{"formula": "rhombohedral SnSc6Ge2Se3", "sg": "R-3m", "xc": "ML-r2SCAN+rVV10", "interband ε_2 at 1.5 eV": 16}
{"formula": "antiperovskite AlHo3C", "xc": "ML-r2SCAN", "interband ε_2 at 1.5 eV": 14}
{"formula": "FePd7P2", "sg": "I4/mmm", "xc": "ML-r2SCAN", "interband ε_2 at 1.5 eV": 31}
{"formula": "hexagonal GaNiZn", "sg": "P-62m", "xc": "ML-r2SCAN", "interband ε_2 at 1.5 eV": 22}